| compound | symmetry | theory | result |
|---|---|---|---|
| AlAu<sub>3</sub>Mn | C2/m | ML-r²SCAN | ε<sub>2</sub>^inter(1 eV) 45.1 |
| film of MoN(11-20) on ZrRh<sub>3</sub>(111) | - | ML-r²SCAN+rVV10 | ΔΦ (MoN relative to ZrRh<sub>3</sub>) -0.46 eV |
| NbCs<sub>3</sub>Cl<sub>2</sub>F<sub>6</sub> | C2/m | ML-r²SCAN+U shifted to the HSE06 gap | birefringence at 589 nm 0.064 |
| W<sub>3</sub>Hf<sub>2</sub>Cs<sub>6</sub>Se<sub>16</sub> | I-4 | ML-r²SCAN+rVV10 | elastic modulus 21.2 GPa |